A fitted model's guesses for real and hypothetical materials (not calculations):

Pr4Si3S12 (P1) | ML-r2SCAN | effective mass of holes 3 m₀
Sr-Rh-Ir compound SrRh2Ir (R-3m) | ML-r2SCAN | intraband plasma frequency 3.6 eV
amorphous As20Se59Te21 | ML-r2SCAN+rVV10 (remark: a learned potential made the glass) | density 4.7 g/cm³
GaAlS3 (gallium aluminum sulfide) (I-4) | ML-r2SCAN+rVV10 | incompressibility 42 GPa